However they are worded, all statements below give machine-learned estimates of the named method's results, not calculations or measurements. Some random noise has been added.

The ML-estimated HSE06 functional places the binding energy for the Mg-on-Si substitution and one Nb atom in an interstitial position on neighbouring sites in SiGe, ordered as zinc blende (the real alloy is random) (remark: all defects neutral) at 1.90 eV.
Our ML-estimated HSE06 estimate of the total cluster binding energy for a vacancy decorated with two Sn on adjacent substitutional sites in Si (Fd-3m) (remark: all defects neutral) is 1.7 eV.
For the vacancy-centred Sn3V cluster in germanium after capturing a single Pd interstitial, we find the ML-estimated HSE06 trap binding energy (last interstitial only, all species neutral, positive if trapped) to be about 2.12 eV.
Going by ML-estimated HSE06, the defect-defect binding energy for the first-neighbour pair formed by substitutional P on the Ge site and a single Ba atom replacing Si in SiGe (F-43m) (remark: all defects neutral) should be 2.0 eV.
ML-estimated HSE06 puts the binding energy (energy released when two neutral defects form a neutral pair) for a defect pair in Si (Fd-3m) with one Ni atom in an interstitial position next to the Al-on-Si substitution at 1.6 eV.
Result for Ba on a host lattice site directly beside a single B atom replacing Si in Si, ML-estimated HSE06 level, pair dissociation energy (energy needed to split the neutral pair into isolated neutral defects): 1.13 eV.
The ML-estimated HSE06 functional places the binding energy (cost of moving the two defects far apart, all species neutral) for a complex of one W atom in an interstitial position and Fe substituting for Ge at nearest-neighbour separation in germanium at 2.2 eV.
The value we adopt for the ML-estimated HSE06 neutral-pair binding energy of a defect pair in SiGe with W at a site normally held by Ge next to an interstitial Mn atom is 1.85 eV.
Next is a pair of adjacent defects in SiGe, ordered as zinc blende (the real alloy is random) comprising a single Hf atom replacing Ge and the V_Si defect, where ML-estimated HSE06 puts the pair dissociation energy (energy needed to split the neutral pair into isolated neutral defects) at 2.77 eV.
For Si (Fd-3m) containing the Na_i defect and a substitutional Cr atom as nearest neighbours, we find the ML-estimated HSE06 binding energy (drop in energy from two distant neutral defects to one neutral pair) to be about 1.9 eV.
The ML-estimated HSE06 result for the total association energy (energy released when the vacancy and all dopants come together, all species neutral) of a vacancy whose nearest neighbours include one Se and three In in germanium is 6.1 eV.
ML-estimated HSE06 | the Ta-on-Ge substitution and W at an interstitial site side by side in SiGe (F-43m) | defect binding energy (pair and separate parts all uncharged, positive means bound) | 1.28 eV
ML-estimated HSE06 predicts the pair dissociation energy (energy needed to split the neutral pair into isolated neutral defects) for the nearest-neighbour configuration of an interstitial Cu atom and Sb substituting for Si in SiGe, ordered as zinc blende (the real alloy is random) to be 0.6 eV.
Our ML-estimated HSE06 estimate of the interstitial-to-cluster binding energy for the S_i defect trapped by a single As3V defect in Ge (Fd-3m) (remark: all defects neutral) is about 1.43 eV.
